Compound	Symmetry	Method	Highest phonon frequency [cm-1]
Sr5Ga6O14	Cmc21	ML-DFT (r2SCAN)	776
RbDy(TeO4)2	Pnna	ML-DFT (r2SCAN)	820
HgZnS2	Pna21	ML-r²SCAN+rVV10	332
CoSbS	Pbca	ML-DFT (r2SCAN)	373
PF5	P-1	ML-r²SCAN+rVV10	1077
Si2O3	R-3c	ML-DFT (r2SCAN)	1110
BaCO3	Pnma	ML-DFT (r2SCAN)	1552
Y5Nb7Si2P14	I4/mmm	ML-DFT (r2SCAN)	438